CaZr5CdSn4 (space group Cmmm) by ML-r2SCAN+rVV10 → formation enthalpy -0.55 eV/atom